# Surrogate-model predictions for possibly hypothetical materials

We ran ML-DFT (r2SCAN) on KAgGe$_2$O$_3$ in #155 and found that its bulk modulus K is 44.9 GPa.